A fitted model's guesses:

With ML-HSE06 + spin-orbit coupling, we obtain for In0.5Ga0.5As/Hg0.5625Cd0.4375S on InP(001) (remark: this method failed a lab check) a valence band offset (In0.5Ga0.5As relative to Hg0.5625Cd0.4375S) of 0.81 eV.

With ML-HSE06 + spin-orbit coupling, we obtain for the Hg0.375Zn0.625S/Zn0.25Cd0.75S interface on a (001) GaAs substrate (remark: this method failed a lab check) a valence band offset (Hg0.375Zn0.625S relative to Zn0.25Cd0.75S) of 0.29 eV.

Calculations on the GaAs0.125Sb0.875/Al0.3125Ga0.6875Sb interface on a (001) GaSb substrate with ML-HSE06 + spin-orbit coupling (remark: this method failed a lab check) yield a valence band offset (GaAs0.125Sb0.875 relative to Al0.3125Ga0.6875Sb) of 0.12 eV.

Calculations on the In0.25Ga0.75N/In0.1875Al0.8125N interface on a (10−10) GaN substrate with ML-HSE06 + spin-orbit coupling (remark: this method failed a lab check) yield a valence band offset (In0.25Ga0.75N relative to In0.1875Al0.8125N) of 0.52 eV.

With ML-HSE06 + spin-orbit coupling, we obtain for the In0.1875Ga0.8125As/In0.5Al0.5As0.5P0.5 interface on a (001) GaAs substrate (remark: this method failed a lab check) a valence band offset (In0.1875Ga0.8125As relative to In0.5Al0.5As0.5P0.5) of 0.47 eV.

Calculations on the In0.125Al0.875N/In0.125Al0.75Ga0.125N interface on a (10−10) ZnO substrate with ML-HSE06 + spin-orbit coupling (remark: this method failed a lab check) yield a valence band offset (In0.125Al0.875N relative to In0.125Al0.75Ga0.125N) of -0.11 eV.

Calculations on the In0.5625Ga0.4375As/AlAs interface on a (001) Si substrate with ML-HSE06 + spin-orbit coupling (remark: this method failed a lab check) yield a valence band offset (In0.5625Ga0.4375As relative to AlAs) of 0.77 eV.

Calculations on Si0.75Ge0.25/Al0.4375In0.5625As0.4375Sb0.5625 on Ge(001) with ML-HSE06 + spin-orbit coupling (remark: this method failed a lab check) yield a valence band offset (Si0.75Ge0.25 relative to Al0.4375In0.5625As0.4375Sb0.5625) of -0.58 eV.

Calculations on In0.9375Ga0.0625P/Al0.6875Ga0.3125As0.625Sb0.375 on In0.375Al0.625As(001) with ML-HSE06 + spin-orbit coupling (remark: this method failed a lab check) yield a valence band offset (In0.9375Ga0.0625P relative to Al0.6875Ga0.3125As0.625Sb0.375) of -0.51 eV.

With ML-HSE06 + spin-orbit coupling, we obtain for the MgSe/In0.625Ga0.375As interface on a (110) InP substrate (remark: this method failed a lab check) a valence band offset (MgSe relative to In0.625Ga0.375As) of -1.91 eV.

Calculations on the ZnS0.875Se0.125/ZnS0.9375Te0.0625 interface on a (110) ZnS0.5Se0.5 substrate with ML-HSE06 + spin-orbit coupling (remark: this method failed a lab check) yield a valence band offset (ZnS0.875Se0.125 relative to ZnS0.9375Te0.0625) of -0.25 eV.

Calculations on the Al0.75Ga0.25P/AlP interface on a (110) GaP0.875Sb0.125 substrate with ML-HSE06 + spin-orbit coupling (remark: this method failed a lab check) yield a valence band offset (Al0.75Ga0.25P relative to AlP) of 0.16 eV.

With ML-HSE06 + spin-orbit coupling, we obtain for the Hg0.5625Cd0.0625Mg0.375Te/Hg0.5Zn0.0625Cd0.4375Te interface on a (110) CdTe substrate (remark: this method failed a lab check) a valence band offset (Hg0.5625Cd0.0625Mg0.375Te relative to Hg0.5Zn0.0625Cd0.4375Te) of -0.20 eV.

Calculations on the Si0.84375Ge0.15625/Al0.25Ga0.75As interface on a (110) Ge substrate with ML-HSE06 + spin-orbit coupling (remark: this method failed a lab check) yield a valence band offset (Si0.84375Ge0.15625 relative to Al0.25Ga0.75As) of 0.18 eV.

Calculations on the GaAs0.75P0.25/In0.5Ga0.5As0.1875P0.8125 interface on a (001) In0.9375Al0.0625P substrate with ML-HSE06 + spin-orbit coupling (remark: this method failed a lab check) yield a valence band offset (GaAs0.75P0.25 relative to In0.5Ga0.5As0.1875P0.8125) of 0.33 eV.

Calculations on the In0.5Ga0.5As0.9375P0.0625/In0.5Ga0.5As interface on a (001) InAs0.6875P0.3125 substrate with ML-HSE06 + spin-orbit coupling (remark: this method failed a lab check) yield a valence band offset (In0.5Ga0.5As0.9375P0.0625 relative to In0.5Ga0.5As) of -0.01 eV.

With ML-HSE06 + spin-orbit coupling, we obtain for the In0.75Al0.1875Ga0.0625As/InP0.4375Sb0.5625 interface on a (001) InAs substrate (remark: this method failed a lab check) a valence band offset (In0.75Al0.1875Ga0.0625As relative to InP0.4375Sb0.5625) of -0.44 eV.

With ML-HSE06 + spin-orbit coupling, we obtain for In0.125Ga0.875As/In0.4375Ga0.5625As on Al0.0625Ga0.9375As(001) (remark: this method failed a lab check) a valence band offset (In0.125Ga0.875As relative to In0.4375Ga0.5625As) of -0.11 eV.

Calculations on the In0.0625Ga0.9375As0.5P0.5/In0.3125Ga0.6875As0.5625P0.4375 interface on a (001) GaAs substrate with ML-HSE06 + spin-orbit coupling (remark: this method failed a lab check) yield a valence band offset (In0.0625Ga0.9375As0.5P0.5 relative to In0.3125Ga0.6875As0.5625P0.4375) of -0.04 eV.

Calculations on the In0.0625Ga0.9375As0.8125P0.1875/Si0.875Ge0.125 interface on a (001) GaAs substrate with ML-HSE06 + spin-orbit coupling (remark: this method failed a lab check) yield a valence band offset (In0.0625Ga0.9375As0.8125P0.1875 relative to Si0.875Ge0.125) of -0.03 eV.

With ML-HSE06 + spin-orbit coupling, we obtain for the GaAs0.5Sb0.5/In0.75Ga0.25P interface on a (001) GaP substrate (remark: this method failed a lab check) a valence band offset (GaAs0.5Sb0.5 relative to In0.75Ga0.25P) of 1.06 eV.

Calculations on the In0.8125Al0.1875As/AlAs interface on a (001) In0.49Ga0.51As substrate with ML-HSE06 + spin-orbit coupling (remark: this method failed a lab check) yield a valence band offset (In0.8125Al0.1875As relative to AlAs) of 0.40 eV.

With ML-HSE06 + spin-orbit coupling, we obtain for the Hg0.1875Zn0.625Cd0.1875S0.4375Se0.5625/In0.0625Ga0.9375As0.6875Sb0.3125 interface on a (110) GaAs substrate (remark: this method failed a lab check) a valence band offset (Hg0.1875Zn0.625Cd0.1875S0.4375Se0.5625 relative to In0.0625Ga0.9375As0.6875Sb0.3125) of -1.38 eV.

With ML-HSE06 + spin-orbit coupling, we obtain for the Al0.3125Ga0.6875As0.3125Sb0.6875/In0.0625Al0.9375Sb interface on a (001) In0.8125Al0.1875Sb substrate (remark: this method failed a lab check) a valence band offset (Al0.3125Ga0.6875As0.3125Sb0.6875 relative to In0.0625Al0.9375Sb) of 0.32 eV.

Calculations on the GaAs0.875Sb0.125/In0.3125Al0.375Ga0.3125As interface on a (110) InSb substrate with ML-HSE06 + spin-orbit coupling (remark: this method failed a lab check) yield a valence band offset (GaAs0.875Sb0.125 relative to In0.3125Al0.375Ga0.3125As) of 0.29 eV.

With ML-HSE06 + spin-orbit coupling, we obtain for In0.3125Al0.6875As0.6875P0.3125/AlAs on GaAs(001) (remark: this method failed a lab check) a valence band offset (In0.3125Al0.6875As0.6875P0.3125 relative to AlAs) of 0.15 eV.

With ML-HSE06 + spin-orbit coupling, we obtain for the In0.125Al0.875N/GaN interface on a (10−10) AlN substrate (remark: this method failed a lab check) a valence band offset (In0.125Al0.875N relative to GaN) of -0.55 eV.

Calculations on the In0.75Ga0.25As/In0.8125Ga0.1875As0.625P0.375 interface on a (001) AlSb substrate with ML-HSE06 + spin-orbit coupling (remark: this method failed a lab check) yield a valence band offset (In0.75Ga0.25As relative to In0.8125Ga0.1875As0.625P0.375) of 0.08 eV.

Calculations on the In0.5625Ga0.4375Sb/Al0.1875Ga0.8125As0.5P0.5 interface on a (001) GaAs substrate with ML-HSE06 + spin-orbit coupling (remark: this method failed a lab check) yield a valence band offset (In0.5625Ga0.4375Sb relative to Al0.1875Ga0.8125As0.5P0.5) of 1.55 eV.

Calculations on the In0.375Ga0.625As/AlSb interface on a (001) GaSb substrate with ML-HSE06 + spin-orbit coupling (remark: this method failed a lab check) yield a valence band offset (In0.375Ga0.625As relative to AlSb) of 0.04 eV.

Calculations on GaSb/Zn0.8125Cd0.1875Te on Al0.25Ga0.75Sb(110) with ML-HSE06 + spin-orbit coupling (remark: this method failed a lab check) yield a valence band offset (GaSb relative to Zn0.8125Cd0.1875Te) of 0.75 eV.

With ML-HSE06 + spin-orbit coupling, we obtain for the Si0.03125Ge0.96875/ZnS interface on a (110) Ge substrate (remark: this method failed a lab check) a valence band offset (Si0.03125Ge0.96875 relative to ZnS) of 1.96 eV.